formula & symmetry & method & distance to the next conduction band [eV] \\
\hline
BaLu2S4 & Cmcm & ML-r2SCAN & 0.32 \\
PaCd$_2$YO$_6$ & R3, #146 & ML-r2SCAN & 1.05 \\
C$_{18}$H$_{30}$Ga$_4$O$_8$S$_2$ & P$\bar{1}$, #2 & ML-r2SCAN+rVV10 & 0.16 \\
CaBOF$_3$ & P2$_1$/c, #14 & ML-r2SCAN & 0.81 \\
CsBa4Tl3Hg2F16 & P-6m2 & ML-r2SCAN+rVV10 & 1.02 \\
Sn$_5$H$_6$N$_3$NaO$_7$ & P$\bar{4}$, #81 & ML-r2SCAN+rVV10 & 0.47 \\
Si$_{14}$H$_9$F$_5$N$_2$S$_2$ & P2$_1$, #4 & ML-r2SCAN+rVV10 & 0.02 \\
FeHgTeCl & Cmc2$_1$, #36 & ML-r2SCAN+rVV10 & 0.04 \\
Ca$_2$SrGeSe$_4$ & P2/m, #10 & ML-r2SCAN+rVV10 & 0.38 \\
ThB$_4$H$_{16}$ & P$\bar{4}$3m, #215 & ML-r2SCAN+rVV10 & 0.00 \\
ScAgO$_2$ & P2/c, #13 & ML-r2SCAN+rVV10 & 1.02 \\
Ca$_2$LiCs$_3$Br$_8$ & P1, #1 & ML-r2SCAN+rVV10 & 0.54 \\